Rough figures, taken from calculations and perturbed at random

4H-SiC, S–Be complex (S_C–Be_Si) | approximate hybrid DFT (HSE06) | complex binding energy for neutral defects (> 0 is attractive) 7.16 eV
wurtzite AlN, Fe_i diffusion, doubly positive | approximate DFT (r2SCAN) (remark: At the highest saddle the closed shell isn't the lowest electronic state; If the spin changes on the way, to 4 unpaired electrons, the barrier in r2SCAN could be as low as 1.30 eV; In HSE06 the form with 4 unpaired electrons is 0.10 eV lower, and its own barrier is 1.11 eV; If the spin changes on the way, to 2 unpaired electrons, the barrier in r2SCAN in the smaller cell could be as low as 1.97 eV) | migration energy barrier Em parallel to the (0 0 1) plane 3.1 eV
alpha-quartz SiO2 in P3221, B on Si's site next to F on O's site | approximate hybrid DFT (HSE06) | complex binding energy for B_Si[−1] + F_O[+1] -> (B_Si–F_O)[0] (> 0 is attractive) 3.39 eV
wurtzite GaN in P63mc, Li on Ga's site next to Sc on Ga's site | approximate hybrid DFT (HSE06) | complex binding energy for Li_Ga[0] + Sc_Ga[0] -> (Li_Ga–Sc_Ga)[0] (> 0 is attractive) 0.38 eV
beta-Ga2O3, N–Li complex (N_O–Li_Ga) | approximate hybrid DFT (HSE06) | (+3/+2) CTL below the CBM 2.21 eV
InGaZnO4 in P2/m, vacancy–N complex (V_In–N_O), an ordered alloy | approximate hybrid DFT (HSE06) (remark: N_O–v_In(+2) may not be converged; the host may rearrange around N_O(+2); the host may rearrange around v_In(0)) | complex binding energy for N_O[+2] + V_In[0] -> (N_O–V_In)[+2] (> 0 is attractive) 6.24 eV
alpha-Al2O3 in R-3c, Ca on Al's site next to F on O's site | approximate hybrid DFT (HSE06) | (+2/+1) CTL below the CBM 7.46 eV
monoclinic ZrO2 in P21/c, Al on Zr's site next to Ca on Zr's site | approximate hybrid DFT (HSE06) (remark: the host may rearrange around Al_Zr–Ca_Zr(0); the host may rearrange around Al_Zr–Ca_Zr(-1)) | acceptor ionization energy (0/−1) 1.07 eV
fluorite CaF2, Y–O complex (Y_Ca–O_F) | approximate hybrid DFT (HSE06) (remark: the host may rearrange around O_F–Y_Ca(+2); the host may rearrange around O_F(+1)) | complex binding energy for O_F[+1] + Y_Ca[+1] -> (O_F–Y_Ca)[+2] (> 0 is attractive) -0.83 eV
zinc-blende InP, vacancy–Se complex (V_P–Se_P) | approximate hybrid DFT (HSE06) (remark: the host may rearrange around Se_P–v_P(0)) | complex binding energy for Fermi energy at the conduction band edge (> 0 is attractive) 0.55 eV
zinc-blende GaAs in F-43m, C on As's site next to a vacancy of Ga | approximate hybrid DFT (HSE06) (remark: C_As–v_Ga can rearrange into a lower defect; v_Ga can rearrange into a lower defect) | complex binding energy for C_As[−1] + V_Ga[−2] -> (C_As–V_Ga)[−3] (> 0 is attractive) -0.6 eV
monoclinic HfO2, Ba–Al complex (Ba_Hf–Al_Hf) | approximate hybrid DFT (HSE06) | complex binding energy for Al_Hf[−1] + Ba_Hf[−2] -> (Al_Hf–Ba_Hf)[−3] (> 0 is attractive) 0.56 eV